Output of a DFT surrogate for real and hypothetical materials.

According to ML-DFT-r2SCAN, Ca₂Zn₄CoBi₂F₂₀ [C2/m] has a longitudinal sound speed of 4.86 km/s.
According to ML-DFT-r2SCAN, Pd4Ag3Al [I4/mmm] has a longitudinal sound speed of 4.39 km/s.
According to ML-DFT-r2SCAN, Zn7Al [Fm-3m] has a longitudinal sound speed of 4.02 km/s.
At the ML-DFT-r2SCAN level, Dy₄GaN₂ [Cmcm] shows a longitudinal sound speed of 4.67 km/s.
At the ML-DFT-r2SCAN level, Zr9Mo4O3 [P63/mmc] shows a longitudinal sound speed of 5.92 km/s.
According to ML-DFT-r2SCAN, CuFeCr₄Te₄S₄ [F4̄3m] has a longitudinal sound speed of 4.49 km/s.
At the ML-DFT-r2SCAN level, TaAuZn [P6₃mc] shows a longitudinal sound speed of 4.24 km/s.
At the ML-DFT-r2SCAN level, MgSc₂Au [P4mm] shows a longitudinal sound speed of 4.51 km/s.
According to ML-DFT-r2SCAN, Ir24Ge2O3 [P-1] has a longitudinal sound speed of 4.88 km/s.
According to ML-DFT-r2SCAN, Ti₃Ta₂FeAl₆ [C2/m] has a longitudinal sound speed of 6.23 km/s.
At the ML-DFT-r2SCAN level, YIr [Pm-3m] shows a longitudinal sound speed of 4.09 km/s.
According to ML-r2SCAN+U, Fe₃O₂F₅ [Fm3̄m] has a longitudinal sound speed of 7.05 km/s.
According to ML-DFT-r2SCAN, Ba₄Gd₃AlGe₃H₃₆ [P4/mmm] has a longitudinal sound speed of 4.01 km/s.
At the ML-DFT-r2SCAN level, Ca6Sc3Al4Ga3Se18 [P21/c] shows a longitudinal sound speed of 4.51 km/s.
According to ML-DFT-r2SCAN, La₂PdIr₃Si₄ [P4̄m2] has a longitudinal sound speed of 4.76 km/s.
According to ML-DFT-r2SCAN, Sc2Pd2Ge3 [C2/m] has a longitudinal sound speed of 5.12 km/s.
At the ML-r2SCAN+rVV10 level, Ge₄H₁₄Na₂O₉S₄ [Pc] shows a longitudinal sound speed of 3.92 km/s.
At the ML-r2SCAN+rVV10 level, SrLaMoAuSe₄S [P1̄] shows a longitudinal sound speed of 3.36 km/s.
At the ML-DFT-r2SCAN level, BaSrPtSi3 [Fmmm] shows a longitudinal sound speed of 4.64 km/s.
According to ML-DFT-r2SCAN, Pt₂InAl₂ [Amm2] has a longitudinal sound speed of 4.47 km/s.
At the ML-DFT-r2SCAN level, LaNi2P4 [I4/mmm] shows a longitudinal sound speed of 6.06 km/s.
According to ML-DFT-r2SCAN, La₄SiIn₁₂ [Im3̄m] has a longitudinal sound speed of 3.59 km/s.
At the ML-r2SCAN+rVV10 level, In3Ni2Te4Au3 [R-3m] shows a longitudinal sound speed of 3.15 km/s.
At the ML-DFT-r2SCAN level, Mn₅GeSi₂ [Amm2] shows a longitudinal sound speed of 6.02 km/s.
At the ML-DFT-r2SCAN level, Rb₆Mo₂O₉ [C2/m] shows a longitudinal sound speed of 3.06 km/s.
According to ML-DFT-r2SCAN, Sc2TiCuAs2O2 [P-1] has a longitudinal sound speed of 5.75 km/s.
According to ML-DFT-r2SCAN, YZr₂O₃ [P3̄m1] has a longitudinal sound speed of 6.99 km/s.
According to ML-DFT-r2SCAN, InGa₇Sn₂ [Cmmm] has a longitudinal sound speed of 3.30 km/s.
At the ML-r2SCAN+rVV10 level, La₈GeP₄S₄ [R3̄m] shows a longitudinal sound speed of 5.10 km/s.
At the ML-DFT-r2SCAN level, AuTaCr [R3̄m] shows a longitudinal sound speed of 3.90 km/s.
According to ML-DFT-r2SCAN, Ho₃Zn₁₇CuIr [P1] has a longitudinal sound speed of 4.15 km/s.
At the ML-DFT-r2SCAN level, Sr₂B₂IrRu [Cmce] shows a longitudinal sound speed of 4.04 km/s.